Compound, Space group, Method, E_form [eV/atom]
Th2NiIr3, "R-3m, no. 166", ML-r2SCAN, -0.8
RhAlZn, "C2/m, no. 12", ML-r2SCAN, -0.7
NaSc4TaW2N10, Fmm2, ML-r2SCAN, -1.3
TmBi2POsPd6, "C2/m, no. 12", ML-r2SCAN, -0.4
ZrAsH, P4/nmm, ML-r2SCAN, -0.9
Sc8H11Ir5O3, P-1, ML-r2SCAN+rVV10, -1.3
Cd4Hf3O10, I4/mmm, ML-r2SCAN+rVV10, -2.6
Na2SiAs2, Ibam, ML-r2SCAN, -0.5